1. HfCd3O6 (R-3c): ML-r²SCAN+U reflectivity (633 nm) 14 %
2. Cu$_{4}$TiO$_{4}$ (I-42m): ML-r²SCAN absolute infrared intensity of the most intense band 1838 km/mol
3. Ba$_{2}$NiCu$_{2}$ (P-4m2): ML-r²SCAN negative of the ratio of the real to the imaginary part of the permittivity at 633 nm 0.2
4. ordered MgTe$_{0.5}$S$_{0.5}$ (R3m): ML-r²SCAN+rVV10 estimated direct band gap with SOC 1.8 eV
5. Ba$_{3}$SrS$_{4}$ (Cmmm): ML-r²SCAN+rVV10 and r²SCAN total intensity of the IR-active modes 2840 km/mol
6. Ca2AgTeAs (P21/m): ML-r²SCAN+SOC r2SCAN gap with SOC 1.0 eV
7. AgCuAl2 (P2/m): ML-r²SCAN unscreened plasma energy (minimum over polarisation directions) 6.0 eV
8. Na2Li2MgZnO4 (R-3): ML-r²SCAN+U ab-plane effective electron mass 0.4 m_0
9. orthorhombic CsGaSb2 (No. 39): ML-r²SCAN+rVV10 and r²SCAN maximum TSM electromechanical coupling k² 1 %
10. Zr(SeO$_{3}$)$_{2}$ (zirconium selenite) (P2$_{1}$): ML-r²SCAN+rVV10 conduction-band density-of-states effective mass 3 m_0
11. SeCl (C2/m): ML-HSE06 estimated direct gap E$_{g}$^dir 2.3 eV
12. Bi$_{2}$CoB$_{4}$ (R-3m): ML-r²SCAN+rVV10 C44 6 GPa
13. Sc$_{3}$Nb$_{6}$Cr$_{4}$Sb$_{2}$ (Pmmm): ML-r²SCAN+rVV10 interband imaginary permittivity ε″ at 1 eV 38
14. Na6Ti2O7 (P-1): ML-r²SCAN+SOC conduction-band spin splitting 0 meV
15. Ga$_{7}$AlNb$_{8}$O$_{32}$ (Cm): ML-r²SCAN phonon free energy at 50 K 73 meV/atom
16. Sc$_{6}$BiPCSe$_{3}$ (C2): ML-r²SCAN cohesive energy E$_{c}$ 5.2 eV/atom